orthorhombic ZrZn7CdO11 (space group Pbam) by ML-r²SCAN => highest phonon frequency 691 cm-1
Cs3AcBi2S6 (space group C2/m) by ML-r²SCAN+rVV10 => highest phonon frequency 276 cm-1
FrNaF2 (space group C2/c) by ML-r²SCAN => highest phonon frequency 383 cm-1
orthorhombic Ba4Zn3Si2Ni2O13 (space group Iba2) by ML-r²SCAN => highest phonon frequency 999 cm-1
orthorhombic Mg3Hf2O7 (space group Cmc21) by ML-r²SCAN => highest phonon frequency 786 cm-1
tetragonal Ca4Bi2Te (space group I-42d) by ML-r²SCAN+rVV10 => highest phonon frequency 212 cm-1
triclinic Mn4Ga11 (space group P-1) by ML-r²SCAN => highest phonon frequency 291 cm-1
Ta2RhS2 (space group R-3m) by ML-r²SCAN+rVV10 => highest phonon frequency 378 cm-1
Ge2As2O6 (space group Pc) by ML-r²SCAN+rVV10 => highest phonon frequency 878 cm-1
hexagonal ordered W0.5Mo0.5O2 (space group P-6m2) by ML-r²SCAN+rVV10 => highest phonon frequency 785 cm-1
cubic Cr3Si (space group Pm-3n) by ML-r²SCAN => highest phonon frequency 433 cm-1
LiScGa4O8 (space group F-43m) by ML-r²SCAN => highest phonon frequency 757 cm-1
monoclinic Ba2SnS4 (space group P21/m) by ML-r²SCAN+rVV10 => highest phonon frequency 400 cm-1
tetragonal Cu7Al3 (space group P-4m2) by ML-r²SCAN => highest phonon frequency 344 cm-1
tetragonal Al(NO3)2F (space group I-4) by ML-r²SCAN+rVV10 => highest phonon frequency 1669 cm-1
trigonal Ti2(CN2)N2 (space group P-3m1) by ML-r²SCAN => highest phonon frequency 2314 cm-1
monoclinic HCl (space group C2/c) by ML-r²SCAN+rVV10 => highest phonon frequency 2647 cm-1
triclinic Ge3H4FeN7O (space group P-1) by ML-r²SCAN+rVV10 => highest phonon frequency 3459 cm-1
orthorhombic Ni2NbO3 (space group Immm) by ML-r²SCAN+U => highest phonon frequency 676 cm-1
monoclinic Be4GeP4SeS15 (space group Pc) by ML-r²SCAN+rVV10 => highest phonon frequency 687 cm-1
Bi2MgMnO6 (space group C2/c) by ML-r²SCAN+U => highest phonon frequency 697 cm-1
triclinic Ca5FeGe6O18 (space group P-1) by ML-r²SCAN+U => highest phonon frequency 835 cm-1
orthorhombic CsGdMgTe3 (space group Cmcm) by ML-r²SCAN+rVV10 => highest phonon frequency 286 cm-1
monoclinic Rb2Li14Sn2PbO14 (space group P21) by ML-r²SCAN => highest phonon frequency 723 cm-1